Rough figures, taken from calculations and perturbed at random.

We consider migration of the Ru_Mo–V_Mo pair in cubic Mo (No. 229, bcc), for which the approximate r2SCAN meta-GGA solute-vacancy binding energy (positive if they attract) is about 0.5 eV.
Our approximate HSE06 hybrid DFT estimate of the metastable transition level above valence band (+8/+7) for C incorporated on the O sublattice next to an O monovacancy (CO–VO) in bixbyite In2O3 (remark: C_O–v_O(+8) may not be converged; the host may rearrange around C_O–v_O(+8)) is 0.79 eV.
The approximate HSE06 with spin–orbit coupling value of the hole barrier from the first layer into the second for the AlSb/Al0.625Ga0.375As0.0625Sb0.9375 heterojunction, coherently strained to (001)-oriented AlSb is -0.39 eV.
Approximate HSE06 hybrid DFT puts the transition level above valence band (+1/0) for F incorporated on the O sublattice next to an O monovacancy (FO–VO) in theta-Al2O3 at 5.9 eV.
The metastable transition level above valence band (+4/+3) that approximate r2SCAN meta-GGA assigns to N incorporated on the O sublattice next to S incorporated on the O sublattice (NO–SO) in monoclinic HfO2 (No. 14) (remark: the host may rearrange around N_O–S_O(+3); a level of N_O–S_O may be missing) is 0.4 eV.
Approximate HSE06 hybrid DFT puts the transition level above valence band (0/-1) for Hf incorporated on the Si sublattice (HfSi) in β-Si3N4 at 5.01 eV.
For SrS(100) (Fm-3m)/Ba3As2O8(0001) (R-3m), we find the approximate r2SCAN+rVV10 with HSE06 band edges conduction offset (film less substrate) to be about -1.36 eV.
Note on Ge incorporated on the Si sublattice next to P incorporated on the Si sublattice (GeSi–PSi) in β-Si3N4 (remark: Ge_Si–P_Si(-5) has rearranged away from the named sites; some electrons of Ge_Si–P_Si(-5) may be the host's own; Ge_Si–P_Si(-5) may not be converged): metastable transition level above valence band (-4/-5) with approximate r2SCAN meta-GGA is 4.78 eV.
The entry for Be incorporated on the B sublattice next to C incorporated on the N sublattice (BeB–CN) in h-BN (No. 194) records the approximate HSE06 hybrid DFT transition level above valence band (0/-1) as 2.27 eV.
[approximate r2SCAN meta-GGA] The segregation energy at the deepest site for the Pt impurity in Pd at T = 500 K is about 0.20 eV.
Checked the approximate r2SCAN+rVV10 with HSE06 band edges conduction offset (film less substrate) for BaNiF6(10-10) (R-3m)/HfZrO4(001) (P21) [ferroelectric hafnia (100)] and got -3.9 eV.
For migration of the Si_Ru–V_Ru pair in hexagonal Ru (No. 194, hcp), we find the approximate r2SCAN meta-GGA activation energy of diffusion to be about 4.52 eV.
The binding energy (positive if they attract) (Ti_Si(-1) + H_i(+1) → Ti_Si–H_i(0)) for Ti incorporated on the Si sublattice next to the H interstitial (Ti_Si–H_i) in beta-Si3N4, according to approximate r2SCAN meta-GGA, is about 1.01 eV.
Approximate r2SCAN meta-GGA | Cd in place of Ga at the interface of InAs on GaSb(001) (1.33×10¹⁴ per cm²) | segregation energy (from the interior of GaSb) | about 0.0 eV
The approximate r2SCAN with HSE06 band edges data give the electron barrier for the Nb2Se3/SiGe(110) interface (remark: this method failed its lab check) as 0.22 eV.
Approximate HSE06 (Ansatz, on a learned potential's structure, coarse mesh) | the Rh Σ11(332) GB (form II) with C_i (site 1) + H_i (site 2) + S_Rh (loose site) + C_Rh (tight site) | segregation energy per defect | about -0.18 eV
For Ca interstitial migration in cubic BAs (No. 216, zinc-blende, 2+ charge state), approximate HSE06 hybrid DFT gives the migration barrier (in all three dimensions) as about 2.15 eV.
In this work, the transition level above valence band (+1/0) for Si incorporated on the Ga sublattice next to a Ga monovacancy (SiGa–VGa) in wurtzite GaN (No. 186) at the approximate r2SCAN meta-GGA level is about 0.2 eV.
